Rough figures, taken from calculations and perturbed at random

According to approximate HSE06, a vacancy of O next to a vacancy of O in ferroelectric orthorhombic HfO2 has a E(-2/-4) − E_VBM of 5.39 eV.